Estimates from a network trained on simulations for materials that may not exist

ML-DFT-HSE06 run on InCrF6 (P-1) finished: predicted energy gap = 4.97 eV
ML-DFT-HSE06 run on CsFeP2O6F2 (P2_1/c) finished: predicted energy gap = 4.03 eV
ML-r2SCAN+rVV10 with HSE06 band edges run on orthorhombic lanthanum scandate (001) contacted by fcc gold(111) (remark: this method failed a lab check) finished: Schottky barrier Φ_n = 3.40 eV
ML-DFT-HSE06 run on K6Zn3Co6Ni5F34 (P-1) finished: predicted energy gap = 4.61 eV
ML-r2SCAN+rVV10 run on titanium nitride (001)/palladium silicide (11−21) interface (remark: this method failed a lab check) finished: work of separation W_sep = 1.80 J m-2
ML-r2SCAN+rVV10 run on amorphous Ge–Se–S (28 at.% Ge, 41 at.% Se and 31 at.% S) (remark: a learned potential made the glass) finished: mass density (ρ) = 3.46 g/cm3
ML-r2SCAN+rVV10 run on amorphous Sb–Te–Se (27 at.% Sb, 38 at.% Te and 35 at.% Se) (remark: a learned potential made the glass) finished: formation energy E_f = -0.05 eV/atom
ML-r2SCAN+rVV10 run on Ba4Cu2Te2Se3 (Cc) finished: formation energy per atom = -1.66 eV/atom
ML-r2SCAN+rVV10 with HSE06 band edges run on palladium disulfide monolayer/iridium(111) interface (remark: this method failed a lab check) finished: Schottky barrier Φ_n = 0.75 eV
ML-r2SCAN+rVV10 with HSE06 band edges run on K3AuSe3 (potassium gold selenide) (P2_1/m), K self-interstitial (K_i), in the growth limit that most favours this defect (remark: further charges may be stable) finished: formation energy (E_F = E_g/2) = 0.92 eV
ML-r2SCAN+rVV10 run on amorphous Ti0.48Si0.39La0.13Ox (remark: a learned potential made the glass) finished: mass density (ρ) = 3.61 g/cm3
ML-r2SCAN with HSE06's shift run on amorphous Ca–Ga–Sb–Te (17 at.% Ca, 4 at.% Ga, 11 at.% Sb and 68 at.% Te) (remark: a learned potential made the glass; this method failed a lab check) finished: predicted optical band gap (Tauc) = 0.94 eV
an ML model of a dielectric-dependent hybrid with spin–orbit coupling run on junction between KTaxNb1−xO3 (x = 0.5) and KxNa1−xSbO3 (x = 0.5) on SrSnO3(001) (remark: this method failed a lab check) finished: band offset CBM(second layer) − CBM(first layer) = -1.60 eV
ML-DFT-r2SCAN run on Mg2CaS3 (magnesium calcium sulfide) (Cmc2_1), (310) facet finished: specific surface energy = 0.60 J m-2
ML-DFT-r2SCAN run on lithium in tantalum at 750 K finished: segregation free energy at grain boundaries (ΔF_seg) = -0.89 eV
ML-DFT-HSE06 run on RbLaSiO4 (P212121) finished: predicted energy gap = 6.51 eV
ML-DFT-r2SCAN run on Ba3Y2O5F2 (I4/mmm), (001) facet finished: ionization potential = 3.93 eV
ML-r2SCAN on a learned potential's paths run on NaTbMoP2S8 (R3m), vacancy-mediated S self-diffusion, ion charge: -2, path: the easiest finished: barrier height for migration = 0.81 eV
ML-r2SCAN+rVV10 run on palmierite-type barium orthovanadate (01-12) with an orthorhombic Cu3Sn(100) overlayer (remark: this method failed a lab check) finished: work of separation W_sep = 0.63 J m-2
ML-DFT-PBEsol run on KAg5Bi3O6F5 (C2) finished: formation energy per atom = -1.13 eV/atom
ML-r2SCAN+rVV10 run on Sc2CdS4 (scandium cadmium sulfide) (I2_13) finished: modulus of rigidity (G) = 27.1 GPa
ML-DFT-r2SCAN run on H9C17ClO3 (C2/c) (remark: without LO-TO splitting) finished: maximum zone-center phonon frequency (no LO-TO splitting) = 3210 1/cm
ML-r2SCAN with HSE06 band edges run on TaNi2 on ZnS(110) (remark: this method failed a lab check) finished: Schottky barrier Φ_n = 1.32 eV
ML-DFT-r2SCAN run on MgGaAlO4 (magnesium gallium aluminum oxide) (P4_122), (100) facet, from the bulk band edges finished: ionization potential = 7.55 eV